Machine-learning estimates for materials that may not exist:

When a neutral missing Si atom (VSi) in BaSiO3 in C2/c (Si-rich limit) is calculated with ML-DFT (r2SCAN), the formation energy is 12.2 eV.
When a neutral Si vacancy in Ca2SiSe4 in Pnma (Si-rich) is calculated with ML-DFT (r2SCAN), the formation energy is 4.5 eV.
When a neutral O vacancy in Bi3MnGe2O11 in Pnnn (O-rich) is calculated with ML-DFT (r2SCAN), the formation energy is 0.7 eV.
We ran ML-r2SCAN+rVV10 on a neutral missing Rb atom (VRb) in Rb4SnO4 in P21/c (Rb-rich limit) and found that its formation energy is 3.5 eV.
We ran ML-r2SCAN+rVV10 on a neutral Te vacancy in CsSmZnTe3 in Cmcm (Te-rich) and found that its formation energy is 2.9 eV.
We ran ML-DFT (r2SCAN) on a neutral missing Sc atom (VSc) in Y14ScIn in P4/mmm (Sc-rich limit) and found that its formation energy is 1.4 eV.
When a neutral missing Sr atom (VSr) in Sr4Te3 in P-1 (Sr-rich limit) is calculated with ML-r2SCAN+rVV10, the formation energy is 1.1 eV.
When a neutral N vacancy in RbTh2N3 in I4/mmm (N-rich) is calculated with ML-DFT-PBEsol, the formation energy is 3.5 eV.
We ran ML-r2SCAN+rVV10 on a neutral missing S atom (VS) in Rb3Y2US6 in C2/m (S-rich limit) and found that its formation energy is 5.2 eV.
When a neutral O vacancy in Pt2TcO6 in P-31m (O-rich) is calculated with ML-DFT (r2SCAN), the formation energy is 3.1 eV.
We ran ML-DFT (r2SCAN) on a neutral missing B atom (VB) in Ba2BN2F in Pnma (B-rich limit) and found that its formation energy is 4.6 eV.
We ran ML-DFT (r2SCAN) on a neutral missing O atom (VO) in MgTiO3 in Pna21 (O-rich limit) and found that its formation energy is 6.1 eV.
We ran ML-DFT (r2SCAN) on a neutral Y vacancy in Y10IrZn3 in P63/mmc (Y-rich) and found that its formation energy is 1.6 eV.
We ran ML-r2SCAN+rVV10 on a neutral missing Hg atom (VHg) in ordered Hg0.4Cd0.4Zn0.2S in I-4m2 (Hg-rich limit) and found that its formation energy is 2.3 eV.
We ran ML-DFT (r2SCAN) on a neutral missing Ca atom (VCa) in Ca3Y2Sb4 in P41212 (Ca-rich limit) and found that its formation energy is 3.3 eV.
When a neutral Fe vacancy in Fe3Si in P63/mmc (Fe-rich) is calculated with ML-DFT (r2SCAN), the formation energy is 1.1 eV.
When a neutral missing N atom (VN) in W5ON4 in Immm (N-rich limit) is calculated with ML-DFT (r2SCAN), the formation energy is 1.1 eV.
We ran ML-DFT (r2SCAN) on a neutral missing N atom (VN) in Sr2MgAlN3 in P63mc (N-rich limit) and found that its formation energy is 3.0 eV.
When a neutral missing Mg atom (VMg) in Pt3Mg7Zn in P63/mmc (Mg-rich limit) is calculated with ML-DFT (r2SCAN), the formation energy is 1.5 eV.
We ran ML-r2SCAN+rVV10 on a neutral missing Ge atom (VGe) in Cu3AgGe2Te6 in Imm2 (Ge-rich limit) and found that its formation energy is 1.1 eV.
When a neutral Se vacancy in BaGa4Se7 in Pc (Se-rich) is calculated with ML-r2SCAN+rVV10, the formation energy is 1.9 eV.
We ran ML-r2SCAN+rVV10 on a neutral Pt vacancy in Pt3Se4 in Fd-3m (Pt-rich) and found that its formation energy is 1.3 eV.
We ran ML-DFT (r2SCAN) on a neutral missing Ga atom (VGa) in Ca3Ga3NbSi2O14 in P321 (Ga-rich limit) and found that its formation energy is 9.3 eV.
We ran ML-DFT (r2SCAN) on a neutral missing Ta atom (VTa) in Dy2Ta3Ge4 in P21/c (Ta-rich limit) and found that its formation energy is 2.1 eV.
When a neutral missing Hf atom (VHf) in HfS3 in P21/m (Hf-rich limit) is calculated with ML-r2SCAN+rVV10, the formation energy is 8.1 eV.
We ran ML-DFT (r2SCAN) on a neutral missing O atom (VO) in Ca2FeMoO6 in I4/m (O-rich limit) and found that its formation energy is 4.6 eV.
When a neutral N vacancy in YScHf3N5 in Cm (N-rich) is calculated with ML-DFT (r2SCAN), the formation energy is 4.2 eV.
When a neutral O vacancy in BaSm2ZnO5 in Pnma (O-rich) is calculated with ML-r2SCAN+U, the formation energy is 5.5 eV.
We ran ML-DFT (r2SCAN) on a neutral missing Tl atom (VTl) in TlC3ON3 in C2/c (Tl-rich limit) and found that its formation energy is 2.4 eV.
We ran ML-DFT (r2SCAN) on a neutral missing O atom (VO) in X1-Lu2SiO5 (O-rich limit) and found that its formation energy is 5.9 eV.
When a neutral missing Al atom (VAl) in Ti3Fe2Al3 in Cmcm (Al-rich limit) is calculated with ML-DFT (r2SCAN), the formation energy is 2.2 eV.
When a neutral missing Ag atom (VAg) in Ag2BeSnSe4 in I-4 (Ag-rich limit) is calculated with ML-r2SCAN+rVV10, the formation energy is 0.7 eV.